# ML estimates for known or invented materials (not first-principles results)

Crystal; Theory; Remark; Estimated Tauc gap [eV]
amorphous As15Ge25Sb8Te52; ML-r²SCAN with HSE06's shift; "a learned potential made the glass; this method failed a lab check"; 0.56
amorphous Al49Sr37Hf14 oxynitride with 46% N; ML-r²SCAN with HSE06's shift; "a learned potential made the glass; this method failed a lab check"; 3.54
glassy niobium lanthanum bismuth zinc oxide (Nb0.69La0.13Bi0.1Zn0.08O2.15); ML-r²SCAN with HSE06's shift; "a learned potential made the glass; this method failed a lab check"; 4.13
glassy Ge-Te-Se (30 at.% Te and 28 at.% Se, balance Ge); ML-r²SCAN with HSE06's shift; "a learned potential made the glass; this method failed a lab check"; 0.65
glassy Si21Zr15.9O41.6N21.5; ML-r²SCAN with HSE06's shift; "a learned potential made the glass; this method failed a lab check"; 3.85
glassy Se-Sb-Ge-Te (26 at.% Sb, 14 at.% Ge and 5 at.% Te, balance Se); ML-r²SCAN with HSE06's shift; "a learned potential made the glass; this method failed a lab check"; 1.42
glassy Al-S-Mg (34 at.% S and 7 at.% Mg, balance Al); ML-r²SCAN with HSE06's shift; "a learned potential made the glass; this method failed a lab check"; 2.30
amorphous Ni79Zn21 oxide; ML-r²SCAN with HSE06's shift; "a learned potential made the glass; this method failed a lab check"; 3.43
amorphous Si62Hf38 oxide; ML-r²SCAN with HSE06's shift; "a learned potential made the glass; this method failed a lab check"; 6.15
glassy titanium tin niobium zirconium oxide (Ti0.66Sn0.12Nb0.12Zr0.1O2.06); ML-r²SCAN with HSE06's shift; "a learned potential made the glass; this method failed a lab check"; 4.00
glassy Te-P-Ga (26 at.% P and 21 at.% Ga, balance Te); ML-r²SCAN with HSE06's shift; "a learned potential made the glass; this method failed a lab check"; 0.74
glassy hafnium lanthanum zirconium silicon oxide (Hf0.49La0.27Zr0.15Si0.09O1.865); ML-r²SCAN with HSE06's shift; "a learned potential made the glass; this method failed a lab check"; 5.47
glassy S-As-Ge (36 at.% As and 18 at.% Ge, balance S); ML-r²SCAN with HSE06's shift; "a learned potential made the glass; this method failed a lab check"; 1.64
glassy Te-Ge-Se-S (16 at.% Ge, 12 at.% Se and 2 at.% S, balance Te); ML-r²SCAN with HSE06's shift; "a learned potential made the glass; this method failed a lab check"; 0.69
glassy (Zr0.56Si0.37Hf0.07)O2; ML-r²SCAN with HSE06's shift; "a learned potential made the glass; this method failed a lab check"; 5.42
amorphous La62Hf23Zr15 oxide; ML-r²SCAN with HSE06's shift; "a learned potential made the glass; this method failed a lab check"; 5.23
glassy aluminum silicon bismuth oxide (Al0.56Si0.25Bi0.19O1.625); ML-r²SCAN with HSE06's shift; "a learned potential made the glass; this method failed a lab check"; 4.51
amorphous Li38Sb31Se31; ML-r²SCAN with HSE06's shift; "a learned potential made the glass; this method failed a lab check"; 1.38
amorphous Si37S46Se17; ML-r²SCAN with HSE06's shift; "a learned potential made the glass; this method failed a lab check"; 3.02
glassy silicon aluminum boron oxide (Si0.73Al0.2B0.07O1.865); ML-r²SCAN with HSE06's shift; "a learned potential made the glass; this method failed a lab check"; 7.07
amorphous Hf17Zr19Sb8Se56; ML-r²SCAN with HSE06's shift; "a learned potential made the glass; this method failed a lab check"; 2.00
glassy Te-Sb-Ge-S (28 at.% Sb, 14 at.% Ge and 14 at.% S, balance Te); ML-r²SCAN with HSE06's shift; "a learned potential made the glass; this method failed a lab check"; 0.72
glassy Se-In-Ge (33 at.% In and 11 at.% Ge, balance Se); ML-r²SCAN with HSE06's shift; "a learned potential made the glass; this method failed a lab check"; 1.11
glassy Se-S-Ge (33 at.% S and 16 at.% Ge, balance Se); ML-r²SCAN with HSE06's shift; "a learned potential made the glass; this method failed a lab check"; 1.90